# Estimates from a network trained on simulations for materials that may not exist

Calculations on cubic TiNiSn(110) with an orthorhombic BaB2Se6(001) overlayer with ML-r2SCAN+rVV10 (remark: this method failed a lab check) yield a work of separation of 1.57 J/m².
Calculations on hexagonal MnBi(10-10) with an orthorhombic Co2Si(001) overlayer with ML-r2SCAN+rVV10 (remark: this method failed a lab check) yield a work of separation of 2.19 J/m².